| Formula | Space group | Case | Theory | Migration barrier [eV] |
|---|---|---|---|---|
| bcc Cu | - | Cu vacancy hopping, path: the easiest | ML-r2SCAN on a learned potential's paths | 0.72 |
| ZnAgLa2 | Pmm2 | interstitial Ag (Ag_i) diffusion, path: the easiest | ML-r2SCAN on a learned potential's paths | 0.22 |
| Bi2Ag13Al2As3S20 | C2/c | interstitial Ag (Ag_i) diffusion, ion charge: 1, path: the easiest | ML-r2SCAN on a learned potential's paths | 0.25 |
| Ga2La2Si | Cmcm | interstitial Ga (Ga_i) diffusion, path: the easiest | ML-r2SCAN on a learned potential's paths | 0.62 |
| Au2Cu4Te | P4/nmm | interstitial Au (Au_i) diffusion, path: the easiest | ML-r2SCAN on a learned potential's paths | 0.25 |
| In2AsO4I | P-1 | O migration by the vacancy mechanism, charge: -2, path: the easiest | ML-r2SCAN on a learned potential's paths | 0.63 |
| CaGa4O7 | P21/c | Ca migration by the vacancy mechanism, charge: 2, path: the easiest | ML-r2SCAN on a learned potential's paths | 3.04 |
| Ga2S3 | P61 | interstitial S (S_i) diffusion, path: the easiest | ML-HSE06 on a learned potential's paths | 0.54 |
| In3PdCe | I4mm | In vacancy hopping, path: the easiest | ML-r2SCAN on a learned potential's paths | 0.34 |
| V2CuO6 | P-1 | vanadium vacancy hopping, ion charge: 3, path: the easiest | ML-HSE06 on a learned potential's paths | 1.69 |
| CoFe5P6O24 | R3 | P vacancy hopping, ion charge: 2, path: the easiest | ML-r2SCAN+U on a learned potential's paths | 2.10 |
| ordered Na2Ba0.75Sr0.25MgP2O8 | P-3 | O vacancy hopping, ion charge: -2, path: the easiest | ML-r2SCAN on a learned potential's paths | 0.71 |
| CaSr2TeO6 | P21/c | Sr vacancy hopping, ion charge: 2, path: the easiest | ML-HSE06 on a learned potential's paths | 2.27 |
| YbMgGe | Pnma | Ge migration by the interstitial mechanism, path: the easiest | ML-r2SCAN on a learned potential's paths | 0.74 |
| NbAgO3 | Cmcm | O vacancy hopping, ion charge: -2, path: the easiest | ML-r2SCAN on a learned potential's paths | 0.60 |
| NaSbF6 | Fm-3m | F migration by the interstitial mechanism, charge: -1, path: the easiest | ML-HSE06 on a learned potential's paths | 0.34 |
| TaTiLuO6 | P21/c | O vacancy hopping, ion charge: -2, path: the easiest | ML-HSE06 on a learned potential's paths | 0.83 |
| PtCaSi3 | I4mm | interstitial Si (Si_i) diffusion, path: the easiest | ML-r2SCAN on a learned potential's paths | 0.21 |
| HfScMgRb3O6 | P-6c2 | Hf vacancy hopping, ion charge: 2, path: the easiest | ML-HSE06 on a learned potential's paths | 2.82 |
| Sn4BaO9 | Pmmn | interstitial Ba (Ba_i) diffusion, ion charge: 2, path: the easiest | ML-r2SCAN on a learned potential's paths | 2.36 |
| BaRu2Pd9 | P6/mmm | Pd migration by the interstitial mechanism, path: the easiest | ML-r2SCAN on a learned potential's paths | 0.60 |
| Ba2Sc2O5 | C2/c | Sc migration by the interstitial mechanism, charge: 2, path: the easiest | ML-HSE06 on a learned potential's paths | 1.23 |
| MgMoO4 | P2/c | O migration by the vacancy mechanism, charge: -2, path: the easiest | ML-HSE06 on a learned potential's paths | 1.01 |
| BeCd3Te4 | I-42m | interstitial Be (Be_i) diffusion, ion charge: 2, path: the easiest | ML-r2SCAN on a learned potential's paths | 0.76 |